# Machine-learning estimates for real and hypothetical materials

Task: estimate the ML-HSE06 with spin–orbit coupling result for the AlAsSb (93.75% Sb)/CdSTe (25% Te) interface on a (110) GaSb substrate (remark: this method failed a lab check).
Answer: VBM of AlAs₀.₀₆₂₅Sb₀.₉₃₇₅ relative to CdS₀.₇₅Te₀.₂₅ 1.08 eV

Q: What does ML-HSE06 with spin–orbit coupling give for the MgSSe (93.75% Se)/Al₀.₃₁₂₅Ga₀.₆₈₇₅As₀.₀₆₂₅Sb₀.₉₃₇₅ interface on a (110) InP substrate (remark: this method failed a lab check)?
A: The CBM of Al₀.₃₁₂₅Ga₀.₆₈₇₅As₀.₀₆₂₅Sb₀.₉₃₇₅ relative to MgS₀.₀₆₂₅Se₀.₉₃₇₅ is -0.06 eV.

Q: What does ML-r²SCAN+rVV10 give for the interchange of one Si atom and one Sr atom in SrSiLiSe₃ (space group P2₁/m) (charge: 0)?
A: The energy cost of swapping two nearby atoms is 3.32 eV.

Q: What does ML-r²SCAN give for InBi₂K₃S₆ (space group R3m) (remark: without LO-TO splitting)?
A: The highest Γ-point phonon frequency is 280 1/cm.

Q: What does ML-r²SCAN+rVV10 with HSE06 band edges give for Ag(100)/1L Bi₂Se₃ (remark: this method failed a lab check)?
A: The n-SBH is -0.89 eV.

Q: What does ML-r²SCAN+rVV10 give for a cubic GaSb(110)/monoclinic Gd₃BiO₃(100) stack (remark: this method failed a lab check)?
A: The work of separation W_sep is 0.90 J/m2.

Q: What does ML-r²SCAN+rVV10 with HSE06 band edges give for Pm-3n Nb3Au(111) on P213 FeSi(110), fit 3 (remark: this method failed a lab check)?
A: The n-SBH is 0.74 eV.

Task: estimate the ML-r²SCAN result for a film of crystalline NbZr on amorphous SiO₂ (remark: a learned potential made the glass; this method failed a lab check).
Answer: effective workfunction Φ_eff 3.70 eV

Task: estimate the ML-r²SCAN with HSE06 band edges result for the Zr₂Si/diamond(111) contact (remark: this method failed a lab check).
Answer: n-SBH 4.05 eV

Q: What does ML-r²SCAN+rVV10 give for CsC₇Te (space group R3̄)?
A: The Drude plasma frequency is 3.73 eV.

Q: What does ML-r²SCAN give for RhFe₈ (space group I4/mmm)?
A: The Drude plasma frequency is 5.56 eV.

Q: What does ML-r²SCAN give for the interchange of one Zn atom and one Pt atom in ZnPt₄Ti₅ (space group P4/mmm) (charge: 0)?
A: The energy cost of swapping two nearby atoms is 0.20 eV.

Q: What does ML-r²SCAN+rVV10 give for Al(110)/1L WSSe (Se side down)?
A: The work per unit area to rigidly separate the interface is 0.48 J/m2.

Q: What does ML-r²SCAN give for Ga₄InAl (space group P6/mmm)?
A: The formation energy per atom is 0.13 eV atom⁻¹.

Task: estimate the ML-HSE06 result for the (100) surface of K2PbNi(ClO2)6 (space group Fm-3) (from the bulk band edges).
Answer: ionization energy 7.15 eV

Task: estimate the ML-r²SCAN result for the interchange of one Ni atom and one V atom in IrNi₄₈CrV₈ (space group P6₃/mmc) (charge: 0).
Answer: energy cost of swapping two nearby atoms 0.35 eV

Q: What does ML-r²SCAN with hybrid band edges give for amorphous Nb₀.₉Mg₀.₁O₁.₄₃N₀.₆₁ in contact with 1L WS₂ (remark: a learned potential made the glass; this method failed a lab check)?
A: The conduction band offset (CBO, Nb₀.₉Mg₀.₁O₁.₄₃N₀.₆₁ minus WS₂) is -0.20 eV.

Q: What does ML-r²SCAN+rVV10 give for AgBi5Te2 (space group P-3m1)?
A: The bulk modulus B0 is 39.3 GPa.

Q: What does ML-r²SCAN+D3 give for amorphous Ag₂₀Se₂₅S₅₅ (at.%) (remark: a learned potential made the glass)?
A: The E_form is -0.09 eV atom⁻¹.

Q: What does ML-r²SCAN+rVV10 give for a tetragonal FePt(101)/orthorhombic Ta₅B₆(010) stack (remark: this method failed a lab check)?
A: The work of separation W_sep is 4.82 J/m2.

Q: What does ML-r²SCAN give for AlGaCaSr (space group Amm2)?
A: The bulk modulus B0 is 33.2 GPa.

Task: estimate the ML model of a dielectric-dependent hybrid with spin–orbit coupling result for SrZr0.5Hf0.5O3/LaAl0.25Lu0.75O3 on Ca0.5Pb0.5Zr0.5Ge0.5O3(001) (remark: this method failed a lab check).
Answer: CBM of LaAl₀.₂₅Lu₀.₇₅O₃ relative to SrZr₀.₅Hf₀.₅O₃ 1.22 eV

Q: What does ML-HSEsol give for AcNa₉Si₄S₁₂ (space group C2)?
A: The predicted VBM–CBM gap is 3.88 eV.

Task: estimate the ML-r²SCAN result for the interchange of one Al atom and one In atom in Al₃InN₄ (space group P4̄3m) (charge: 0).
Answer: energy cost of swapping two nearby atoms -0.37 eV

Task: estimate the ML-r²SCAN with HSE06's shift result for amorphous Te₃₂Se₆₈ (at.%) (remark: a learned potential made the glass; this method failed a lab check).
Answer: predicted Tauc optical gap 0.92 eV

Task: estimate the ML-r²SCAN with HSE06 band edges result for Mg on Lu's site in LuBi3O6 (space group R-3) (in the growth that favours it most) (remark: further charges may be stable).
Answer: defect formation energy at mid-gap -0.54 eV

Q: What does ML-r²SCAN give for CoNiMn₂ (space group I4̄m2)?
A: The predicted VBM–CBM gap is 0.00 eV.

Q: What does ML-r²SCAN+rVV10 with HSE06 band edges give for an oxygen-on-arsenic substitution (O_As) in In₄CdAs₄S (space group R3m) (remark: further charges may be stable)?
A: The (+/0) defect level above the top of the valence band is 0.44 eV.

Task: estimate the ML model of the study of a defect (r²SCAN, against HSE06's band edges) result for a hydrogen interstitial defect (Hᵢ) in Hf₂Lu₂O₇ (space group C2/m) (remark: further charges may be stable).
Answer: E_form (mid-gap Fermi level, growth conditions favoring the defect) 0.73 eV

Task: estimate the ML-r²SCAN result for GaPt₆Cr (space group P4/mmm).
Answer: shear elastic modulus 80 GPa

Q: What does ML-r²SCAN+rVV10 with HSE06 band edges give for Co on Cd's site in HgCdS2 (space group Pna21) (in the growth that favours it most) (remark: further charges may be stable)?
A: The defect formation energy at mid-gap is 0.20 eV.

Q: What does ML-r²SCAN and r²SCAN+rVV10 give for Ba2CdBiP (space group P21/m)?
A: The total (electronic + ionic) dielectric constant is 19.5.